Task: estimate the ML-r²SCAN result for Sn₆CuY₂ in Cmmm.
Answer: ρ_0 × λ 21.5 ×10⁻¹⁶ Ω m²

Q: What does ML-r²SCAN give for Ga₂V₄Dy₃Ca₃Si₆ in P1?
A: The ρ_0 × λ is 55.2 ×10⁻¹⁶ Ω m².